# ML estimates for possibly hypothetical materials

Compound  Method  Barrier height for holes going from Si to SrIn2O4 [eV]
Si(110) [Fd-3m]/SrIn2O4(101) [Pnma] heterointerface  ML-r2SCAN+rVV10 with HSE06 band edges  2.89